Calculated results with some random noise added

hexagonal La2O3, Zr_La-Ge_La associate by approximate hybrid DFT (HSE06) (remark: the host may rearrange around Ge_La–Zr_La(+3)) → E_c − ε(+3/+2) 4.55 eV
ordered Hf0.5Zr0.5O2 [Pc], N_O-C_O associate, ordered arrangement of the alloy atoms by approximate hybrid DFT (HSE06) (remark: the host may rearrange around C_O–N_O(+7); C_O–N_O(+7) may not be converged; C_O–N_O(+5) may not be converged; a level of C_O–N_O may be missing) → ε(+7/+5) − E_v 0.59 eV
2H-AlN, H_i-Hf_Al associate by approximate hybrid DFT (HSE06) → ε(0/-1) − E_v 5.22 eV
β-Si3N4, Si_N-O_N associate by approximate hybrid DFT (HSE06) (remark: some electrons of O_N–Si_N(-4) may be the host's own; O_N–Si_N(-4) may not be converged; the host may rearrange around O_N(-3); some electrons of O_N(-3) may be the host's own) → binding energy E_b (positive = bound) for O_N′′′ + Si_N′ ⇌ (O_N–Si_N)′′′′ 0.07 eV
C [Fd-3m], P on C's site next to a vacancy of C by approximate hybrid DFT (HSE06) → binding energy E_b (positive = bound) for E_F at the CBM 9.23 eV
wurtzite ZnO, H_i-Ag_Zn associate by approximate hybrid DFT (HSE06) → binding energy E_b (positive = bound) for Ag_Zn^× + H_i^• ⇌ (Ag_Zn–H_i)^• 0.45 eV
sinoite (Si2N2O), Vac_O-B_Si associate by approximate hybrid DFT (HSE06) (remark: the host may rearrange around B_Si–v_O(-3); B_Si–v_O(-3) may not be converged; at or just beyond a band edge in HSE06) → ε(-1/-3) − E_v 6.72 eV
α-Al2O3 [R-3c], Vac_Al-Zn_Al associate by approximate hybrid DFT (HSE06) (remark: Zn_Al–v_Al(-4) may not be converged; Zn_Al–v_Al can rearrange into a lower defect) → ε(-3/-4) − E_v 2.34 eV
ZnGaInO4 [P2/m], F_i-Al_Ga associate, ordered arrangement of the alloy atoms by approximate hybrid DFT (HSE06) (remark: Al_Ga–F_i can rearrange into a lower defect; F_i can rearrange into a lower defect) → binding energy E_b (positive = bound) for Al_Ga^× + F_i^× ⇌ (Al_Ga–F_i)^× 0.04 eV
monoclinic ZrO2, Ti_Zr-F_O associate by approximate hybrid DFT (HSE06) → binding energy E_b (positive = bound) for E_F at midgap -0.46 eV
alpha-quartz SiO2 [P3221], F on O's site next to P on Si's site by approximate hybrid DFT (HSE06) → binding energy E_b (positive = bound) for F_O′ + P_Si^• ⇌ (F_O–P_Si)^× 3.11 eV
hexagonal BN, O_N-Mg_B associate by approximate hybrid DFT (HSE06) → binding energy E_b (positive = bound) for Mg_B′ + O_N^• ⇌ (Mg_B–O_N)^× 2.86 eV
Mo [Im-3m], Vac_Mo-mediated Ga_Mo diffusion, bcc by approximate DFT (r2SCAN) → E_mig for 3D diffusion 1.23 eV
SiC [F-43m], Pt interstitial migration, 3C, +2 charge state by approximate hybrid DFT (HSE06) → E_mig for 3D diffusion 2.17 eV
diamond-cubic Ge, Li_i-Al_Ge associate by approximate hybrid DFT (HSE06) → binding energy E_b (positive = bound) for neutral pair from neutral constituents 1.04 eV
monoclinic HfO2 [P21/c], vacancy of Hf next to interstitial Li by approximate hybrid DFT (HSE06) (remark: the host may rearrange around v_Hf(-2)) → binding energy E_b (positive = bound) for Vac_Hf′′ + Li_i^• ⇌ (Vac_Hf–Li_i)′ 3.21 eV
fluorite CaF2, Y_Ca-O_F associate by approximate hybrid DFT (HSE06) → binding energy E_b (positive = bound) for O_F′ + Y_Ca^• ⇌ (O_F–Y_Ca)^× 1.02 eV
wurtzite GaN [P63mc], Ca on Ga's site next to interstitial H by approximate hybrid DFT (HSE06) → E_c − ε(+1/0) 3.17 eV
cubic Y2O3 [Ia-3], Vac_Y-Ca_Y associate by approximate hybrid DFT (HSE06) (remark: the host may rearrange around Ca_Y–v_Y(0); the host may rearrange around Ca_Y–v_Y(-1)) → ε(0/-1) − E_v 1.22 eV
ordered In0.5Ga0.5As [P-4m2], Au interstitial migration, ordered zinc-blende, +1 charge state by approximate DFT (r2SCAN) → migration energy for two-dimensional diffusion in the (0 0 1) plane 0.69 eV
diamond cubic Si, Vac_Si-Sb_Si associate by approximate hybrid DFT (HSE06) (remark: the host may rearrange around v_Si(-2)) → binding energy E_b (positive = bound) for Sb_Si^• + Vac_Si′′ + e⁻ ⇌ (Sb_Si–Vac_Si)′′ 1.29 eV
CdTe [F-43m], Ni interstitial migration, zinc-blende, neutral by approximate hybrid DFT (HSE06) (remark: The lowest form's or the saddle's largest moves, in the smaller cell and then in HSE06, add up to over 0.8 Å, so HSE06's value is less sure) → E_mig for 3D diffusion 0.44 eV
ZrSiO4 [I41/amd], N_O-F_O associate by approximate hybrid DFT (HSE06) → ε(+2/+1) − E_v 0.54 eV
wurtzite BeO [P63mc], Vac_O-F_O associate by approximate hybrid DFT (HSE06) → E_c − ε(+1/0) 2.52 eV
rhombohedral AlLaO3, Vac_O-Ca_La associate by approximate hybrid DFT (HSE06) → binding energy E_b (positive = bound) for Ca_La′ + Vac_O^× ⇌ (Ca_La–Vac_O)′ -0.12 eV
HfSiO4 [I41/amd], Al on Si's site next to Al on Si's site by approximate hybrid DFT (HSE06) (remark: the host may rearrange around Al_Si–Al_Si(+1)) → binding energy E_b (positive = bound) for Al_Si^× + Al_Si^• ⇌ (Al_Si–Al_Si)^• 0.75 eV
GeO2 [P3121], B interstitial migration, α-quartz, +3 charge state by approximate DFT (r2SCAN) (remark: r2SCAN's barrier changed by +0.32 eV from the smaller supercell to the larger, so it may not be converged in the cell's size) → energy barrier for migration along [0 0 1] 0.97 eV
zinc-blende GaP, N_P-N_P associate by approximate hybrid DFT (HSE06) → binding energy E_b (positive = bound) for neutral pair from neutral constituents 0.29 eV
bixbyite In2O3 [Ia-3], F on O's site next to N on O's site by approximate hybrid DFT (HSE06) (remark: F_O–N_O(+5) may not be converged) → binding energy E_b (positive = bound) for F_O^• + N_O^•••• ⇌ (F_O–N_O)^••••• -1.35 eV